Estimates, from a fitted model

# ML-estimated Debye temperature Θ_D [kelvins]; ML-estimated volume per atom [Å³]; ML-estimated bulk modulus B [gigapascals]; ML-estimated formation enthalpy [eV per atom]
Cr<sub>2</sub>GaC<sub>0.43</sub>N<sub>0.57</sub> 510, 11.3, 180, -0.30
orthorhombic Rh<sub>0.96</sub>Pt<sub>0.04</sub>Ge (Pnma) 320, 14.9, 170, -0.58
Fe<sub>0.9</sub>Ni<sub>0.1</sub> 420, 11.9, 150, -0.01
Re<sub>0.99</sub>P<sub>0.01</sub>STe 260, 21, 80, -0.41
VCuAs<sub>2</sub> 310, 15.6, 100, -0.32
F0.9Gd0.1 190, 16.0, 14, -1.71
CAl<sub>2</sub>As<sub>2</sub> 470, 17.6, 100, -0.27
orthorhombic Cu<sub>8</sub>GeTe<sub>6</sub> (Pna2<sub>1</sub>) 220, 22, 58, -0.14
AgSe 150, 23, 41, -0.10
Mn<sub>9</sub>Nd<sub>8</sub>Cl<sub>10</sub>O<sub>16</sub> 310, 16.4, 78, -2.81
CaGe12Os4 330, 17.2, 140, -0.18
ErGe2Y 310, 22, 90, -0.95
CrOTe3 (R-3) 200, 23, 41, -0.61
SrRhAs 240, 23, 79, -0.92
Ho4Ge6Zn5 310, 19.2, 80, -0.59
CoAu2 210, 15.1, 170, 0.09